# Approximate values from a learned model for materials that may not exist

Within ML-r2SCAN+rVV10, Fm-3m NiSi2(110) on Cmcm CaAg(010) is found to have a work function difference (NiSi2 minus CaAg) of 1.98 eV.
Within ML-r2SCAN+rVV10, I4/mmm In(101) on P63/mmc Sr(0001), fit 2 is found to have a work function difference (In minus Sr) of 1.18 eV.
Within ML-r2SCAN+rVV10, Im-3m Cr(100) on P21/c Pt5Se4(001) is found to have a work function difference (Cr minus Pt5Se4) of -1.52 eV.
Within ML-r2SCAN+rVV10, a ThIr5(10-10)/YMg(100) junction is found to have a work function difference (ThIr5 minus YMg) of 2.43 eV.
Within ML-r2SCAN+rVV10, a Rh(111)/LaZn(110) junction is found to have a work function difference (Rh minus LaZn) of 2.02 eV.
a RhSi(100)/VN(100) junction was studied in ML-r2SCAN+rVV10, where its work function difference (RhSi minus VN) equals 0.87 eV.
a Ca(100)/TiSi2(111) (Fddd) junction was studied in ML-r2SCAN+rVV10, where its work function difference (Ca minus TiSi2) equals -1.70 eV.
Within ML-r2SCAN+rVV10, a Mo3Al2C(100)/Zn(0001) junction is found to have a work function difference (Mo3Al2C minus Zn) of 0.02 eV.